Surrogate-model predictions

| crystal | method | remark | work of separation W_sep [J/m2] |
|---|---|---|---|
| film of orthorhombic Pd₇Se₄(110) on orthorhombic CuTe(001) | surrogate r2SCAN+rVV10 | - | 0.88 |
| film of hexagonal MoS₂(0001) on cubic ZnSe(110) | surrogate r2SCAN+rVV10 | - | 0.25 |
| V(110) on Bi2O3(010) (bismite structure) | surrogate r2SCAN+rVV10 | this method failed a lab check: a work of adhesion's change between two substrates | 2.23 |
| I4/mmm HfH2(112) on P63/mmc WS2(0001) | surrogate r2SCAN+rVV10 | this method failed a lab check: work of separation | 1.03 |
| film of cubic TbHg(110) on orthorhombic CaCl₂(010) | surrogate r2SCAN+rVV10 | this method failed a lab check: work of separation | 0.54 |
| film of orthorhombic YGe₃(010) on cubic GaAs(110) | surrogate r2SCAN+rVV10 | this method failed a lab check: work of separation | 1.66 |
| film of cubic Laves phase MgCu₂(100) on hexagonal Ru(0001) | surrogate r2SCAN+rVV10 | - | 3.53 |
| Zr(0001) coating on C(111) (diamond structure) | surrogate r2SCAN+rVV10 | this method failed its lab check | 2.96 |
| film of orthorhombic Pd₇Se₄(010) on orthorhombic Ca₂Si(001) | surrogate r2SCAN+rVV10 | this method failed a lab check: work of separation | 2.22 |
| Pt(001) coating on BeAl₂O₄(100) (olivine type) | surrogate r2SCAN+rVV10 | this method failed a lab check: a work of adhesion's change between two substrates | 1.85 |
| film of cubic Fe₃O₄(100) on pyrite-type PdAs₂(100) | surrogate r2SCAN+rVV10 | - | 1.78 |
| film of orthorhombic CrB(010) on fcc Cu(100) | surrogate r2SCAN+rVV10 | - | 3.56 |